Estimated by a model fitted to DFT

Pnma La2TiO5(001) on F-43m ZnS(100) by surrogate r²SCAN+rVV10 -> work of separation per unit area 1.3 J m-2
cubic yttrium monoselenide (100)/hexagonal beryllium oxide (11-20) by surrogate r²SCAN+rVV10 (remark: this method failed a lab check: work of separation) -> work of separation per unit area 0.44 J m-2
I4/mcm Hf2Si(101) on P63/mmc Cd(0001) by surrogate r²SCAN+rVV10 -> work of separation per unit area 2.11 J m-2
B2 NdCd(110)/tetragonal dimolybdenum boride (001) by surrogate r²SCAN+rVV10 -> work of separation per unit area 3.11 J m-2
L12 NbRh3(100)/monoclinic cobalt monogermanide (001) by surrogate r²SCAN+rVV10 -> work of separation per unit area 4.48 J m-2
hexagonal ruthenium(10-11)/CsCl-type YbPd(111) by surrogate r²SCAN+rVV10 -> work of separation per unit area 3.38 J m-2
hexagonal SrAg5(0001)/body-centered cubic sodium(100) by surrogate r²SCAN+rVV10 -> work of separation per unit area 1.14 J m-2
Immm Ti3B4(001) on P213 FeSi(110) by surrogate r²SCAN+rVV10 (remark: this method failed a lab check: work of separation) -> work of separation per unit area 4.02 J m-2
Fm-3m Cu(111) on R-3m AgScO2(11-20) by surrogate r²SCAN+rVV10 (remark: this method failed a lab check: work of separation) -> work of separation per unit area 1.27 J m-2
tetragonal zirconium dihydride (112)/rhombohedral bismuth(01-12) by surrogate r²SCAN+rVV10 -> work of separation per unit area 1.63 J m-2
F-43m TiNiSn(110) on I-4 ZnIn2Te4(100) by surrogate r²SCAN+rVV10 -> work of separation per unit area 1.6 J m-2
tungsten(110) on a Sr-terminated strontium stannate (010) substrate by surrogate r²SCAN+rVV10 (remark: this method failed a lab check: a work of adhesion's change between two substrates) -> interface separation energy 1.35 J m-2
trigonal Sb2Te(0001)/vacancy-ordered double perovskite cesium zirconium chloride (100) by surrogate r²SCAN+rVV10 (remark: this method failed a lab check: work of separation) -> work of separation per unit area 0.12 J m-2
monoclinic bismuth dioxide (100)/orthorhombic Ge2ON2(110) by surrogate r²SCAN+rVV10 -> work of separation per unit area 1.86 J m-2
P63/mmc Cr2AlC(0001) on Pna21 BeSiN2(100) by surrogate r²SCAN+rVV10 (remark: this method failed a lab check: work of separation) -> work of separation per unit area 3.91 J m-2
lithium(110) on an Al-terminated titanium aluminum carbide 312 (0001) substrate by surrogate r²SCAN+rVV10 (remark: this method has passed no lab check, and failed one on pairs that react) -> interface separation energy 1.73 J m-2